Output of a DFT surrogate for known or invented materials.

At the ML-r2SCAN + SOC level, Ag$_{2}$GeO$_{2}$S [Cmc2$_{1}$] shows a conduction band spin-splitting energy of 0.0 meV.
According to ML-r2SCAN + SOC, lithium zinc oxide (Li$_{6}$ZnO$_{4}$) [P6$_{3}$mc] has a conduction band spin-splitting energy of 0.0 meV.
According to ML-r2SCAN + SOC, FrH$_{2}$I$_{3}$ [C2/c] has a conduction band spin-splitting energy of 0.0 meV.
At the ML-r2SCAN + SOC level, Bi$_{2}$O$_{11}$PdSr$_{3}$Te [P$\bar{3}$1c] shows a conduction band spin-splitting energy of 0.0 meV.
At the ML-r2SCAN + SOC level, As$_{2}$O$_{8}$SnSr [I$\bar{4}$m2] shows a conduction band spin-splitting energy of 0.0 meV.
According to ML-r2SCAN + SOC, C$_{5}$H$_{9}$F$_{3}$O$_{2}$ [P2$_{1}$/m] has a conduction band spin-splitting energy of 0.0 meV.
According to ML-r2SCAN + SOC, sodium cerium actinium sulfide (Na$_{4}$CeAc$_{3}$S$_{8}$) [R$\bar{3}$m] has a conduction band spin-splitting energy of 0.0 meV.
According to ML-r2SCAN + SOC, KCaBiWO6 [F-43m] has a conduction band spin-splitting energy of 47.6 meV.
According to ML-r2SCAN + SOC, sodium bromide (NaBr) [Fm$\bar{3}$m] has a conduction band spin-splitting energy of 0.0 meV.
According to ML-r2SCAN + SOC, Al$_{2}$Br$_{9}$Rb$_{2}$Sb [P1] has a conduction band spin-splitting energy of 18.4 meV.
According to ML-r2SCAN + SOC, Br$_{20}$Cs$_{6}$Hg$_{2}$Sb$_{4}$Te [R$\bar{3}$m] has a conduction band spin-splitting energy of 0.0 meV.
At the ML-r2SCAN + SOC level, strontium zinc phosphide (SrZnP) [C2/m] shows a conduction band spin-splitting energy of 0.0 meV.
At the ML-r2SCAN + SOC level, rubidium sodium zinc telluride (RbNaZnTe$_{2}$) [I$\bar{4}$m2] shows a conduction band spin-splitting energy of 0.0 meV.
At the ML-r2SCAN + SOC level, BeSi2P2 [P-1] shows a conduction band spin-splitting energy of 0.0 meV.
According to ML-r2SCAN + SOC, H$_{6}$K$_{2}$O$_{6}$Ti [R$\bar{3}$] has a conduction band spin-splitting energy of 0.0 meV.
According to ML-r2SCAN + SOC, aluminum cadmium chloride (AlCdCl$_{3}$) [Pnma] has a conduction band spin-splitting energy of 0.0 meV.